Compound; Symmetry; Case; Method; Median free path of the heat carriers [nm]
Nd3Ni3Sb2Br3Cl8; P212121; at 300 kelvin; ML-r2SCAN+rVV10; 15.1
NaAlO2; P21/c; at 300 K; ML-DFT-r2SCAN; 18.1